TiO2 (R-3), O vacancy, in the growth that favours it most by ML-r2SCAN with HSE06 band edges (remark: further charges may be stable) => formation energy with Fermi level in mid gap -1.03 eV
P6/mmm NbAu2(10-10) on P4/mbm KAlF4(001) by ML-r2SCAN+rVV10 (remark: this method failed a lab check) => work of separation 0.37 J/m²